Machine-learning estimates, not calculations

Within ML-HSE06, the O monovacancy directly beside the In_Hf substitutional defect in polar orthorhombic HfO2 is found to have a pair binding energy (In_Hf(-1) + v_O(0) → In_Hf–v_O(-1)) of 1.01 eV.

Within surrogate HSE06, C on Si's site next to interstitial Mn in diamond cubic Si in Fd-3m is found to have a binding energy (positive if they attract) (between neutral defects) of 0.19 eV.